Properties predicted by machine learning for possibly hypothetical materials

When Y5In4Zn (space group P4/mmm) is calculated with ML-r2SCAN meta-GGA, the modulus of elasticity in shear is 29.2 GPa. When ScNiC2 (space group P4/nmm) is calculated with ML-r2SCAN meta-GGA, the modulus of elasticity in shear is 100 GPa.